Estimates, from a fitted model

For each compound: ML-estimated bandgap [electron volts]; ML-estimated Debye temperature Θ_D [K]; ML-estimated volume per atom [Å³]; ML-estimated Young modulus [GPa]; ML-estimated fusion temperature [K]
GaInSe3, 2.12 203 26.5 46.4 1125
KSe2Sm, 2.95 230 29.9 58 1691
Ba0.25Sr0.75HCl, 4.70 284 20.7 56 1178
Co3F10NdO, 2.75 358 12.53 84 1110
Cd3ClPS4 (P6_3mc, No. 186), 2.81 215 23.0 44.3 1089
Mn0.95Zn0.05B12H10O24, 3.97 499 9.25 68 741
BiSe0.75S0.25I, 1.30 129 31.5 29.6 801
Dy3NaO5, 5.23 393 13.79 155 2258
Ge5Na4S12, 2.87 230 23.8 28.5 797
HoInO8P2, 5.25 469 12.16 137 1708
YCu0.2Ag0.8P2S6, 2.29 238 21.8 43.4 1099
As2Br3Zn4, 2.25 204 24.4 45.1 949
Sn0.26Ca0.74Se, 1.80 270 26.6 76 1707
IrSbTe, 0.64 299 21.7 205 1797
Cl10Eu3Ti2, 2.61 215 24.7 40.8 1023
CdRb2S4Sn, 2.86 184 28.6 28.7 1111
Al0.9Fe0.1F3, 5.66 576 11.40 119 1107
AlF7NiZn (P2_1/c, No. 14), 6.08 497 11.05 120 1230
Cu8S9Se2Te3, 1.04 262 19.60 61 856
TmBr3 (thulium bromide), 5.11 139 33.7 23.1 1174
AuO8PPb4 (P2_1/c, No. 14), 2.41 205 16.46 56 1159
Ta2Ni0.85Pt0.15S5, 0.30 252 19.40 73 1555
GeS0.9Te0.1, 1.34 253 21.9 48.5 830
Li0.1K0.9Nb3Se2O12, 3.49 350 14.71 83 1185
InAs0.41P0.59, 0.94 272 26.3 80 1229
Ag1.3Cu1.7PS4, 2.41 274 19.02 64 1032
Sn0.9B0.1O2, 3.89 520 11.63 231 1873
As2GeSe8Sr3, 1.38 206 27.1 45.1 1064
InCu0.99Ag0.01Se2, 1.01 223 24.3 58 1205
O7RbSe2Ta, 4.50 264 16.23 56 1145
CsAl4GaSO7, 5.25 424 16.35 93 1845
O8P2SbTl, 4.14 309 14.56 61 1121